| Compound | Functional | ρ$_{mass}$ [g/cc] |
|---|---|---|
| Ga$_9$Sb$_{32}$Se$_{45}$S$_{14}$ glass (at.%) | an ML model of a learned potential | 4.9 |
| Si$_{0.51}$Ti$_{0.32}$Al$_{0.17}$O$_{1.018}$N$_{0.598}$ glass | an ML model of a learned potential | 3.2 |
| Ge$_{12}$As$_{14}$Se$_{74}$ glass (at.%) | an ML model of a learned potential | 4.1 |
| Si$_{12}$As$_{14}$Te$_{46}$Se$_{28}$ glass (at.%) | an ML model of a learned potential | 4.6 |
| Ge$_{26}$As$_{13}$Te$_{61}$ glass (at.%) | an ML model of a learned potential | 5.2 |
| (SiO$_2$)$_{0.726}$(Y$_2$O$_3$)$_{0.185}$(La$_2$O$_3$)$_{0.089}$ glass | an ML model of a learned potential | 3.8 |
| Sc$_8$Sb$_{14}$Se$_{70}$S$_8$ glass (at.%) | an ML model of a learned potential | 4.4 |
| amorphous Si18Sb12Te48Se22 | an ML model of a learned potential | 4.6 |
| Si$_{40}$As$_{27}$Te$_{33}$ glass (at.%) | an ML model of a learned potential | 4.2 |
| Ga$_{45}$Ge$_{13}$Sb$_{42}$ glass (at.%) | an ML model of a learned potential | 5.2 |
| (SiO$_2$)$_{0.691}$(MgO)$_{0.245}$(Y$_2$O$_3$)$_{0.043}$(La$_2$O$_3$)$_{0.021}$ glass | an ML model of a learned potential | 2.8 |
| amorphous Ge25Sb32Si8S31Te4 | an ML model of a learned potential | 4.3 |
| Al$_{0.55}$Si$_{0.45}$O$_{1.07}$N$_{0.437}$ glass | an ML model of a learned potential | 2.8 |
| Al$_{0.48}$Si$_{0.38}$Ta$_{0.14}$O$_{1.308}$N$_{0.348}$ glass | an ML model of a learned potential | 3.6 |
| Al$_{0.69}$Si$_{0.31}$O$_{0.898}$N$_{0.505}$ glass | an ML model of a learned potential | 2.9 |
| (MgO)$_{0.64}$(SiO$_2$)$_{0.236}$(Al$_2$O$_3$)$_{0.079}$(Y$_2$O$_3$)$_{0.045}$ glass | an ML model of a learned potential | 3.1 |
| (GeO$_2$)$_{0.86}$(BaO)$_{0.14}$ glass | an ML model of a learned potential | 3.7 |
| Y$_{0.48}$Ta$_{0.3}$Ge$_{0.22}$O$_{1.389}$N$_{0.347}$ glass | an ML model of a learned potential | 5.9 |
| amorphous Sb18Se82 | an ML model of a learned potential | 4.7 |
| amorphous Al52Si42Y3Ti3 oxide | an ML model of a learned potential | 2.6 |
| Si$_{0.46}$Y$_{0.37}$La$_{0.17}$O$_{0.865}$N$_{0.577}$ glass | an ML model of a learned potential | 4.5 |
| Si$_{26}$Sb$_{18}$S$_{56}$ glass (at.%) | an ML model of a learned potential | 2.4 |
| amorphous Mg57Ge43 oxynitride with 10% N | an ML model of a learned potential | 3.5 |
| (MgO)$_{0.656}$(SiO$_2$)$_{0.269}$(Ta$_2$O$_5$)$_{0.075}$ glass | an ML model of a learned potential | 3.9 |